Estimates for ideal, clean interfaces

formula & functional & remark & separation work [J m⁻²] \\
\hline
rhombohedral KNdTe2(10-11)/tetragonal Th2N2Te(103) & ML-estimated r²SCAN+rVV10 & - & 0.67 \\
cubic Nb3Al2C(110)/CsCl-type HoHg(110) & ML-estimated r²SCAN+rVV10 & - & 2.86 \\
Pnma Cr3C2(001) on R-3m NaLuS2(10-14) & ML-estimated r²SCAN+rVV10 & this method failed a lab check: work of separation & 1.6 \\
cubic CdF2(111)/monoclinic Ta2O5(110) & ML-estimated r²SCAN+rVV10 & - & 0.98 \\